Calculated results with some random noise added

Within approximate HSE, a defect pair of zirconium incorporated on the hafnium sublattice and yttrium incorporated on the hafnium sublattice in monoclinic HfO₂ is found to have a binding energy Eb (neutral defects, positive = bound) of 0.64 eV. Within approximate HSE, a defect pair of an interstitial hydrogen atom and a carbon vacancy defect in 3C-CSi (space group #216) (remark: the atom fills the vacancy) is found to have a binding energy Eb (p-type limit, EF = Ev, positive = bound) of 0.61 eV. A defect pair of scandium incorporated on the aluminum sublattice and lithium incorporated on the aluminum sublattice in wurtzite AlN (space group #186) was studied in approximate HSE, where its binding energy Eb (neutral defects, positive = bound) equals 0.17 eV. Within approximate HSE, a defect pair of a gallium vacancy defect and hafnium incorporated on the indium sublattice in GaInO₄Zn (space group #10) (alloy in an ordered configuration) (remark: the host may rearrange around Hf_In–v_Ga(+1); Hf_In–v_Ga can rearrange into a lower defect; the host may rearrange around v_Ga(0); v_Ga can rearrange into a lower defect) is found to have a binding energy Eb (Hf_In⁺ + Vac_Ga⁰ ⇌ (Hf_In–Vac_Ga)⁺, positive = bound) of 0.12 eV.